Formula	Symmetry	System	Method	Result
HgIn2S4	R3m	-	ML-r2SCAN+rVV10	average lattice thermal conductivity κL at 300 K without isotope scattering (Boltzmann transport equation, r2SCAN) 1.4 W m⁻¹ K⁻¹
Mg2MnTaO6	P21/m	at 300 K	ML-r2SCAN+U	lattice thermal conductivity κ_pure of isotopically pure material 5 W m⁻¹ K⁻¹
CsSnBi	Cmc21	evaluated at temperature T = 300 K	ML-r²SCAN	lattice thermal conductivity κ_pure of isotopically pure material 0.4 W m⁻¹ K⁻¹
MgSiAg3P8	I41/a	-	ML-r2SCAN+rVV10	average lattice thermal conductivity κL at 300 K without isotope scattering (Boltzmann transport equation, r2SCAN) 1.0 W m⁻¹ K⁻¹
Ca2ZnP2	P63/mmc	at 300 K	ML-r2SCAN+rVV10	lattice thermal conductivity κ_pure of isotopically pure material 4 W m⁻¹ K⁻¹
tetragonal Sr2CaWO6	-	temperature: 300	ML-r²SCAN	average lattice thermal conductivity κL at 300 K without isotope scattering (Boltzmann transport equation, r2SCAN) 1.7 W m⁻¹ K⁻¹
AlHF2	C2/c	temperature: 300	ML-r²SCAN	average lattice thermal conductivity κL at 300 K without isotope scattering (Boltzmann transport equation, r2SCAN) 19 W m⁻¹ K⁻¹
Ac3Ag3As4	I-43d	-	ML-r2SCAN+rVV10	average lattice thermal conductivity κL at 300 K without isotope scattering (Boltzmann transport equation, r2SCAN) 1.4 W m⁻¹ K⁻¹
Zn3(PO4)2	P4/nmm	at 300 K	ML-r²SCAN	lattice thermal conductivity κ_pure of isotopically pure material 2.2 W m⁻¹ K⁻¹
SrSmAs2IO7	I-4	temperature: 300	ML-r2SCAN+rVV10	average lattice thermal conductivity κL at 300 K without isotope scattering (Boltzmann transport equation, r2SCAN) 1.9 W m⁻¹ K⁻¹
ZrCd3Mo6Se4SO6	I-4	temperature: 300	ML-r²SCAN	average lattice thermal conductivity κL at 300 K without isotope scattering (Boltzmann transport equation, r2SCAN) 4 W m⁻¹ K⁻¹
Ba2AuP	Fm-3m	evaluated at temperature T = 300 K	ML-r2SCAN+rVV10	lattice thermal conductivity κ_pure of isotopically pure material 1.3 W m⁻¹ K⁻¹
TeSe3O9	Cc	evaluated at temperature T = 300 K	ML-r²SCAN	lattice thermal conductivity κ_pure of isotopically pure material 1.0 W m⁻¹ K⁻¹
SnH4PbBr2Cl2	Amm2	evaluated at temperature T = 300 K	ML-r2SCAN+rVV10	lattice thermal conductivity κ_pure of isotopically pure material 0.8 W m⁻¹ K⁻¹
Li8Te3S	I4/mmm	-	ML-r2SCAN+rVV10	average lattice thermal conductivity κL at 300 K without isotope scattering (Boltzmann transport equation, r2SCAN) 3.0 W m⁻¹ K⁻¹
Cu2GaInS4	I-4	evaluated at temperature T = 300 K	ML-r²SCAN	lattice thermal conductivity κ_pure of isotopically pure material 8 W m⁻¹ K⁻¹
CaBa4Te5	I4/m	temperature: 300	ML-r2SCAN+rVV10	average lattice thermal conductivity κL at 300 K without isotope scattering (Boltzmann transport equation, r2SCAN) 5 W m⁻¹ K⁻¹
TlLuCl4	Pbcn	evaluated at temperature T = 300 K	ML-r2SCAN+rVV10	lattice thermal conductivity κ_pure of isotopically pure material 0.5 W m⁻¹ K⁻¹
C12H12N2O3	P-1	evaluated at temperature T = 300 K	ML-r2SCAN+rVV10	lattice thermal conductivity κ_pure of isotopically pure material 1.8 W m⁻¹ K⁻¹
C3H7NO4	P-6m2	at 300 K	ML-r²SCAN	lattice thermal conductivity κ_pure of isotopically pure material 2.2 W m⁻¹ K⁻¹
LaScC4	P21/c	temperature: 300	ML-r²SCAN	average lattice thermal conductivity κL at 300 K without isotope scattering (Boltzmann transport equation, r2SCAN) 7 W m⁻¹ K⁻¹
InSbO2F2	R3	evaluated at temperature T = 300 K	ML-r2SCAN+U	lattice thermal conductivity κ_pure of isotopically pure material 3.2 W m⁻¹ K⁻¹
Ba5Al2In16Sb6As16	I-43m	evaluated at temperature T = 300 K	ML-r2SCAN+rVV10	lattice thermal conductivity κ_pure of isotopically pure material 1.7 W m⁻¹ K⁻¹
PmHf2ScIn2S10	Amm2	evaluated at temperature T = 300 K	ML-r²SCAN	lattice thermal conductivity κ_pure of isotopically pure material 3.0 W m⁻¹ K⁻¹